# Neural-network predictions for materials that may not exist (not calculations)

ML-r2SCAN meta-GGA predicts that Sr5Ti5O13 [Cmcm] has a compression modulus of 149 GPa.
ML-r2SCAN meta-GGA predicts that HgK2GeTe4 [I-42m] has a compression modulus of 18.5 GPa.
ML-r2SCAN meta-GGA gives Rh15CuCr8Zn24Sr3 [C2/c] a compression modulus of 121 GPa.
ML-r2SCAN+U predicts that Sr2CoSe3O9 [P-1] has a compression modulus of 47.1 GPa.